Estimates, from a fitted model

# ML-estimated C12 [GPa]; ML-estimated mean atomic volume [Å³]; ML-estimated thermal conductivity [W/(m K)]; ML-estimated melting point [K]; ML-estimated bulk modulus [GPa]
Ge3Au4O12: 39.8 14.2 7.3 1019 44
RbHgIBr: 10.8 38 0.353 589 13
Co1.29Ir2.71: 215 13.3 73 2042 300
LiClO3: 15.8 12.7 1.71 498 27
Nb0.83Mo0.17: 139 17.5 49.1 2435 180
Hg3AgAsS4I2: 20.1 27 0.314 773 26
Al0.6Co6.32Ga0.2W0.88: 170 11.6 17.9 1506 210
Ge7Nb3: 72 16.4 15.0 1692 150